Estimated by a model fitted to DFT

[ML-estimated HSE06] crystalline InGaZnO4, with Ga and Zn ordered in rows, Fe substituting for In beside B in place of one Zn atom: neutral binding energy = 0.79 eV